Neural-network predictions

ML-r2SCAN predicts that SrPd₉Ge₂ [I4₁/amd, tetragonal] has a smallest principal Drude plasma energy ħω_p of 2.99 eV.

ML-r2SCAN predicts that La₂AgZn₁₆ [R3m, rhombohedral] has a smallest principal Drude plasma energy ħω_p of 3.50 eV.

ML-r2SCAN predicts that La₄Ga₃Si₂Pd₂₁Ru₁₆ [P2₁, monoclinic] has a smallest principal Drude plasma energy ħω_p of 1.56 eV.

ML-r2SCAN predicts that Pd₂Si₃Au₄ [C2/m, monoclinic] has a smallest principal Drude plasma energy ħω_p of 4.23 eV.

ML-r2SCAN gives SmGdY2ScRh [I4/mmm] a smallest principal Drude plasma energy ħω_p of 2.04 eV.

ML-r2SCAN predicts that KNb₆Se₈ [P3̄, trigonal] has a smallest principal Drude plasma energy ħω_p of 0.41 eV.

ML-r²SCAN+rVV10 predicts that Sr₂HfAs₃ [Cmcm, orthorhombic] has a smallest principal Drude plasma energy ħω_p of 0.52 eV.

ML-r2SCAN gives LaPt₆Rh₄ [P6̄m2, hexagonal] a smallest principal Drude plasma energy ħω_p of 3.65 eV.

ML-r2SCAN predicts that Ca₂AgBi₄Ni₃ [P4̄m2, tetragonal] has a smallest principal Drude plasma energy ħω_p of 2.99 eV.

ML-r2SCAN predicts that TiCrB [Pnma, orthorhombic] has a smallest principal Drude plasma energy ħω_p of 2.85 eV.

ML-r2SCAN predicts that Y₂Rh₁₂Sb₇ [P3̄, trigonal] has a smallest principal Drude plasma energy ħω_p of 1.90 eV.

ML-r2SCAN gives Hf₅ZrN₆ [P3̄m1, trigonal] a smallest principal Drude plasma energy ħω_p of 7.56 eV.